A machine-learned model estimated all of the following values to approximate the stated functional; they are not calculations or measurements. Some random noise has been added.

When substitutional antimony on the Si site at the interface of Si(110) with an overlayer of Pt7Cu (relaxed from COD 9017665) (remark: an idealized interface) is treated with ML-estimated r2SCAN, the interfacial dopant segregation energy is -0.9 eV.
In the case of the aluminum interstitial at the Si(110) face beneath a layer of Ca (fcc) (remark: an idealized interface), the energy of segregation (dopant at the optimal interface site minus dopant in the semiconductor) from ML-estimated r2SCAN is -3.2 eV.
The ML-estimated r2SCAN interface segregation energy (referenced to the dopant inside the semiconductor, negative if the best interface site attracts it) for an interface between Mo2C and SiGe(001) containing bismuth at a site normally held by Si (remark: an idealized interface) is -1.2 eV.
Using ML-estimated r2SCAN, we find that the segregation energy (final minus initial energy as the dopant leaves the semiconductor interior for the best interface site) for one scandium atom in an interstitial position sitting between the a-In0.9P0.1O1.6 film and the Si(001) surface (remark: an idealized interface; a learned potential made the glass) is -6.3 eV.
Method: ML-estimated r2SCAN; property: segregation energy (negative when the best interface site is more stable than a site inside the semiconductor); structure: the Pd_i defect where Ti meets SiGe(001) (remark: an idealized interface); value: -1.85 eV.
The table lists the ML-estimated r2SCAN bulk-to-interface transfer energy (dopant energy at the best interface site minus that in the semiconductor) for an extra sodium atom between lattice sites at the interface of Rh on Si(111) (remark: an idealized interface) as about -2.2 eV.
The entry for the Se_Si substitutional defect at the Si(001) face beneath a layer of La3In (remark: an idealized interface) records the ML-estimated r2SCAN segregation energy (dopant energy at the best interface site minus that inside the semiconductor) as -3.29 eV.
Applied to ScNi2 (relaxed from COD 1522484) on Ge(110) with the Sb_Ge substitutional defect at the interface (remark: an idealized interface), ML-estimated r2SCAN gives the segregation energy (best interface site versus semiconductor bulk, negative values favour pile-up) as -1.4 eV.
Applied to beryllium occupying one Si site sitting between the FeB4 film and the Si(110) surface (remark: an idealized interface), ML-estimated r2SCAN gives the best-site segregation energy as about -1.5 eV.
The short answer is that the ML-estimated r2SCAN bulk-to-interface transfer energy (dopant energy at the best interface site minus that in the semiconductor) for the gold interstitial at the plane of contact between WB (relaxed from COD 9008954) and Si(110) (remark: an idealized interface) is about -2.45 eV.
Evaluating the segregation energy (minimum dopant energy over interface sites minus its energy within the semiconductor) for the a-Ga0.9Al0.1O1.5/Si(001) interface with substitutional sulfur on the Si site (remark: an idealized interface; a learned potential made the glass) with ML-estimated r2SCAN gives about -1.4 eV.
Density functional theory with ML-estimated r2SCAN puts the bulk-to-interface transfer energy (dopant energy at the best interface site minus that in the semiconductor) for vanadium at an interstitial site at the interface that Si(111) forms with Hf5Ge3 (remark: an idealized interface) at -2.27 eV.
For the Zr/Si(111) interface with an interstitial lithium atom (remark: an idealized interface), we find the ML-estimated r2SCAN segregation energy (best interface site versus semiconductor bulk, negative values favour pile-up) to be about -0.3 eV.
We report the ML-estimated r2SCAN interfacial segregation energy (energy at the preferred interface site, taking the semiconductor interior as zero) for the VSi2/SiGe(001) heterointerface hosting an extra carbon atom between lattice sites (remark: an idealized interface) as -2.39 eV.
For the interface segregation energy (referenced to the dopant inside the semiconductor, negative if the best interface site attracts it) for an interstitial lithium atom at the junction of TiCu2Al and Si(110) (remark: an idealized interface), the ML-estimated r2SCAN value is -0.79 eV.
